# Machine-learning estimates for known or invented materials (not first-principles results)

When Na5LiCaSi11B3 in P6_3/mcm, #193 is calculated with ML-r2SCAN, the electrical resistivity at 300 K is 56 micro-ohm cm.
We ran ML-r2SCAN on amorphous Si67Ca19Al14 oxide (remark: a learned potential made the glass) and found that its static relative permittivity is 5.96.
When Sc10Sb2Te7 in Fm-3m, #225 is calculated with ML-HSE06, the estimated E_g is 0.00 eV.
We ran ML-r2SCAN on a TaIr3 contact on β-Ga2O3(100) and found that its interface energy E_int is 2.16 J m⁻².
When the (211) face of YbPb in P4/mmm, #123 is calculated with ML-PBEsol, the surface formation energy is 0.84 J m⁻².
When a dilute Zr solute in Sc in Im-3m is calculated with ML-r2SCAN, the ΔH_sol (elemental solute reference) is 0.40 eV.
We ran ML-r²SCAN+rVV10 on the KSmS2(10-14) (R-3m)/BaWO4(001) (I4_1/a) interface (remark: this method failed a lab check) and found that its ideal work of separation is 0.75 J m⁻².
We ran ML-r2SCAN on an isolated Mo impurity in Co in Fm-3m, #225 and found that its ΔH_sol (elemental solute reference) is 0.56 eV.
We ran ML-HSE06 on the (001) face of Sr2Ni(SeO4)2·2H2O in P-1, #2 (from the bulk band edges) and found that its ionization potential (IP) is 7.69 eV.
We ran ML-r²SCAN+rVV10 on amorphous Hf41Al29Zn19P11 oxide (remark: a learned potential made the glass) and found that its energy of formation ΔE_f is -3.13 eV per atom.
When the Pt(111)/LaPO4(001) (monazite type) interface is calculated with ML-r²SCAN+rVV10 with HSE06 band edges, the electron injection barrier is 4.23 eV.
When the a-Al0.9Mg0.1O1.45/InP interface is calculated with ML-r²SCAN with hybrid band edges (remark: a learned potential made the glass; this method failed a lab check), the conduction-edge offset (barrier for electrons) is 2.80 eV.
We ran ML-r2SCAN on the (110) face of Na2PdSeS in Cmc2_1, #36 and found that its ionization potential (IP) is 3.98 eV.
When SrYSe2 in R-3m, #166 is calculated with ML-r²SCAN+rVV10, the plasma frequency ω_p is 4.29 eV.
We ran ML-r2SCAN on Sc2Ir4Al3 in Cmce, #64 and found that its estimated E_g is 0.00 eV.
We ran ML-r2SCAN on In4SnO7 in Pmn21 (at 300 K) and found that its lattice thermal conductivity κ_l in the absence of isotopic disorder is 3.3 W m⁻¹ K⁻¹.